Estimates, from a fitted model

Each compound, then its ML-estimated ΔH_f [eV atom⁻¹]
K1 S5 Ta1 Ti1 | -1.34
Rb0.25Cs0.75IF2 | -1.99
KBrO2F2 | -1.14
InRhGa | -0.50
Ca1 Cs1 N1 | -0.55
Al2 Rh1 [P63/mmc] | -0.82
Sr5As4 | -1.25
Fe3GaSe3O12 | -1.38
Ni0.04Co0.96As2.92 | -0.25
Mg2ZrO4 | -3.40
C1 Mg2 | -0.06
Gd0.95Y0.05CoO2.968 | -2.61
Si1 W3 | -0.13
In4 Rb2 Se3 Te4 | -0.76
La2Ce1.5Zr0.5O7 | -3.80
B2 Cs3 H9 | -0.41